Machine-learning estimates, not calculations

4H-SiC, substitutional magnesium on the silicon sublattice next to a copper interstitial
functional: ML-estimated HSE06
pair binding energy at total charge 0: 1.32 eV

monoclinic ZrO2 [P21/c], complex of an Al atom occupying a Zr site and Te substituting for O
functional: ML-predicted HSE06
pair binding energy for a Fermi level at the host's own trapped hole's level: 3.15 eV

rutile GeO2 [P42/mnm], Ge vacancy directly beside one Li atom in place of a host Ge atom
functional: surrogate HSE06
binding energy (positive if they attract) (Li_Ge(-3) + v_Ge(-2) → Li_Ge–v_Ge(-5)): -0.79 eV

InGaZnO4 [P2/m], Ti in place of one Ga atom paired with interstitial F, an ordered alloy
functional: ML-HSE06
binding energy, neutral complex from neutral partners: 2.72 eV

wurtzite GaN, substitutional P on the N site next to substitutional Nb on the Ga site
functional: ML-estimated HSE06
binding energy with pair and constituents neutral: 0.34 eV

α-quartz SiO2, 1NN complex of Ca occupying one Si site with substitutional As on the Si site
functional: ML-HSE06
binding energy associated with As_Si(+1) + Ca_Si(-1) → As_Si–Ca_Si(0): 1.81 eV

zinc-blende GaAs, interstitial Li next to interstitial Li
functional: surrogate HSE06
binding energy of the +2 complex: -0.3 eV

θ-Al2O3 [C2/m], N on O's site next to W on Al's site
functional: ML-estimated HSE06
equilibrium binding energy at the valence band's top: -1.79 eV